Surrogate-model predictions for real and hypothetical materials (not calculations).

Calculations on CdHfS3 (C2/m) with ML-r2SCAN+rVV10 shifted to the HSE06 gap yield a threshold energy for direct absorption of 1 per micrometer of 2.55 eV.
Calculations on MnHfSe3 (Ama2) with ML-r2SCAN+rVV10 shifted to the HSE06 gap yield a threshold energy for direct absorption of 1 per micrometer of 1.89 eV.
With ML-r2SCAN+U shifted to the HSE06 gap, we obtain for Y3PO6 (R-3) a threshold energy for direct absorption of 1 per micrometer of 4.08 eV.
Calculations on K3Ca2NpSe6 (C2/m) with ML-r2SCAN+rVV10 shifted to the HSE06 gap yield a threshold energy for direct absorption of 1 per micrometer of 1.68 eV.
With ML-r2SCAN+rVV10 shifted to the HSE06 gap, we obtain for Na2HTlO3 (C2/m) a threshold energy for direct absorption of 1 per micrometer of 2.67 eV.
Calculations on Al2Te2S (Pmmn) with ML-r2SCAN shifted to the HSE06 gap yield a threshold energy for direct absorption of 1 per micrometer of 2.99 eV.
With ML-r2SCAN+U shifted to the HSE06 gap, we obtain for Zn2MnSiO6 (P21) a threshold energy for direct absorption of 1 per micrometer of 3.17 eV.
Calculations on SnHCl2 (C2/m) with ML-r2SCAN shifted to the HSE06 gap + SOC yield a threshold energy for direct absorption of 1 per micrometer of 3.54 eV.
Calculations on H4C7S4N (P-1) with ML-r2SCAN+rVV10 shifted to the HSE06 gap yield a threshold energy for direct absorption of 1 per micrometer of 1.73 eV.
Calculations on Na7TlCl8 (P4/mmm) with ML-r2SCAN shifted to the HSE06 gap + SOC yield a threshold energy for direct absorption of 1 per micrometer of 4.13 eV.
Calculations on Ba3ZnO4 (Pnma) with ML-r2SCAN shifted to the HSE06 gap yield a threshold energy for direct absorption of 1 per micrometer of 4.46 eV.
With ML-r2SCAN+rVV10 shifted to the HSE06 gap, we obtain for HgGa2Te4 (I-4) a threshold energy for direct absorption of 1 per micrometer of 1.65 eV.
Calculations on CaLiBO3 (P21/m) with ML-r2SCAN shifted to the HSE06 gap yield a threshold energy for direct absorption of 1 per micrometer of 7.14 eV.
Calculations on Cs2TiTeSeO (P-1) with ML-r2SCAN+rVV10 shifted to the HSE06 gap yield a threshold energy for direct absorption of 1 per micrometer of 2.61 eV.
With ML-r2SCAN shifted to the HSE06 gap, we obtain for BaSm2Hf3O10 (P2/m) a threshold energy for direct absorption of 1 per micrometer of 5.90 eV.
Calculations on Li5PS4F2 (Amm2) with ML-r2SCAN shifted to the HSE06 gap yield a threshold energy for direct absorption of 1 per micrometer of 4.25 eV.